Machine-learning estimates, not calculations

cubic Mg<sub>2</sub>Ge(110)/cubic Rb<sub>2</sub>Se(110)
functional: estimated r2SCAN+rVV10
W<sub>sep</sub>: 0.68 J m⁻²

fcc Ag(111)/hexagonal MoC(10-11)
functional: estimated r2SCAN+rVV10
W<sub>sep</sub>: 2.42 J m⁻²